Estimated by a model fitted to DFT

A Lu atom occupying a Hf site beside a Cu atom occupying a Hf site in monoclinic HfO2 (space group P21/c) was studied in ML-predicted HSE06, where its binding energy of the complex formed via Cu_Hf(+1) + Lu_Hf(0) → Cu_Hf–Lu_Hf(+1) equals 0.9 eV.